The numbers that follow are not calculations or measurements: all are machine-learned estimates of what the specified method would give. Some random noise has been added.

In estimated r2SCAN+rVV10, the relaxed separation work (lower of the values for leaving the impurity on the film or on the substrate) associated with the Pt(111)/Ti-terminated Ti$_{2}$AlC(0001) interface with 7.1 fluorine atoms per square nanometre (remark: this method has passed no lab check, and failed one on pairs that react) is about 1.8 J/m2.
Our estimated r2SCAN+rVV10 estimate of the work of separation after relaxation for the Ir(111)/rutile-structured TiO$_{2}$(101) junction incorporating carbon impurities at 2.0e14 cm⁻² (remark: this method failed a lab check: a work of adhesion's change between two substrates) is 1.2 J/m2.
For the Sn(100)/V-terminated V$_{2}$AlC(0001) boundary decorated with nitrogen at an areal density of 7.0 nm^-2 (remark: this method has passed no lab check, and failed one on pairs that react), the relaxed separation work at the estimated r2SCAN+rVV10 level of theory is about 1.46 J/m2.
Here the interfacial work of separation (both surfaces relaxed, impurity retained by the one that binds it more strongly) for the Ir(111)/CeO$_{2}$(111) junction incorporating boron at a dose of 1.0e15 cm^-2 (remark: this method failed a lab check: a work of adhesion's change between two substrates) is given by estimated r2SCAN+rVV10 as 3.23 J/m2.
Applied to TiN(001) on Ti-terminated Ti$_{3}$SiC$_{2}$(0001) with phosphorus at a coverage of 0.41 ML where the two meet (remark: this method has passed no lab check, and failed one on pairs that react), estimated r2SCAN+rVV10 gives the work of separation (relaxed, with the impurity staying on whichever surface gives the lower energy) as 1.21 J/m2.
With estimated r2SCAN+rVV10, the work of adhesion (energy per area to part the interface into relaxed surfaces, leaving the impurity where the energy is lower) for the Pd(001)/rutile-structured TiO$_{2}$(110) interface after the addition of hydrogen impurities at 2.0e14 cm⁻² (remark: this method failed a lab check: a work of adhesion's change between two substrates) is 1.17 J/m2.
What does estimated r²SCAN give for the relaxed separation energy per unit area of TiAl(101)/TiSi-terminated Ti$_{5}$Si$_{3}$(0001) with 1.1e15 atoms/cm² of sulfur between film and substrate (remark: not checked against measurements)? 1.3 J/m2.
We consider the NiAl(110)/Hf-terminated SrHfO$_{3}$(101) interface after the addition of 3/4 ML of carbon (remark: not checked against measurements), for which the estimated r²SCAN interfacial work of separation (both surfaces relaxed, impurity retained by the one that binds it more strongly) is 0.0 J/m2.
